Ir3Fe in Imm2, no. 44 | ML-r²SCAN | Drude plasma energy ħΩ_p 4.9 eV
MgFe6Co8Ni3Te2 in I4/mmm | ML-r²SCAN | Drude plasma energy ħΩ_p 3.9 eV
ScMgCu2Ga2 in P-3m1, no. 164 | ML-r²SCAN | Drude plasma energy ħΩ_p 5.6 eV
TbFe4C in P6/mmm, no. 191 | ML-r²SCAN | Drude plasma energy ħΩ_p 2.7 eV